{"formula": "CuAu (101) deposited on potassium magnesium fluoride (110) (cubic perovskite structure)", "xc": "ML-r2SCAN+rVV10 with HSE06 band edges", "electron barrier [eV]": 3.86}